Rough figures, taken from calculations and perturbed at random

| crystal | case | functional | E(-2/-3) − E_VBM [eV] |
|---|---|---|---|
| monoclinic HfO2 | Mg in place of one Hf atom paired with Ta replacing a Hf atom | approximate HSE06 | 5.43 |